The numbers that follow are not calculations or measurements: all are machine-learned estimates of what the specified method would give. Some random noise has been added.

The ML-predicted HSE06 attachment energy (one extra neutral interstitial joining a neutral cluster, positive if bound) for interstitial Pt held at a single Si2V defect in Ge is 4.22 eV.
Within the ML-predicted r2SCAN approximation, the segregation energy per dopant atom for an extra Sc atom between lattice sites at the plane of contact between amorphous Y0.8Ta0.2O1.7 and SiGe3(001) (remark: an idealized interface; a learned potential made the glass) takes the value -4.1 eV.
Note on silicon containing one Pd atom in an interstitial position attached to the As3V complex (remark: all defects neutral): interstitial-to-cluster binding energy with ML-predicted HSE06 is about 2.3 eV.
The ML-predicted r2SCAN value of the best-site segregation energy for the CaSi/Ge(110) heterointerface hosting Na at an interstitial site (remark: an idealized interface) is -0.42 eV.
With exchange and correlation described by ML-predicted r2SCAN+rVV10, the relaxed work of separation for the Sc(0001)/VB(101) (CrB structure) interface with S impurities at 3.0e14 cm⁻² (remark: this method has passed no lab check, and failed one on pairs that react) is about 3.85 J/m2.
The short answer is that the ML-predicted r2SCAN segregation energy for S substituting for Si at the plane of contact between Ca5Ge3 and SiGe(110) (remark: an idealized interface) is about -2.69 eV.
The table lists the ML-predicted r2SCAN bulk-to-interface segregation energy for interstitial Ru at the junction of Hf5Ge3 (Mn5Si3 type) and Si(111) (remark: an idealized interface) as -3.09 eV.
In the ML-predicted HSE06 description of interstitial Pt next to N on the O sublattice in α-quartz SiO2, the complex binding energy (sum of the two neutral formation energies minus that of the neutral pair) is 5.48 eV.
The ML-predicted r2SCAN+rVV10 value of the separation energy per unit area (after relaxation, impurity kept on the side that minimizes the energy) for Pt(001) in contact with rutile-type IrO2(100) across an interface containing 3.5e14 N atoms per square centimetre (remark: this method has passed no lab check, and failed one on pairs that react) is 2.72 J/m².
Property: interface segregation energy; system: a substitutional C atom placed at the Cr-on-Ge(001) interface (remark: an idealized interface); ML-predicted r2SCAN value: -1.4 eV.
We report the ML-predicted HSE06 total binding energy (energy released on assembling the neutral cluster from isolated neutral defects) for a vacancy with three Be and one Ge on neighbouring lattice sites in silicon as 5.0 eV.
With the ML-predicted r2SCAN functional, the interfacial segregation energy for the Er/Si(001) heterointerface hosting Zr at an interstitial site (remark: an idealized interface) works out to about -1.5 eV.
Checked the ML-predicted r2SCAN segregation energy for an extra Al atom between lattice sites at the interface between amorphous Hf2La2O7 and Si(001) (remark: an idealized interface; a learned potential made the glass) and got about -3.8 eV.
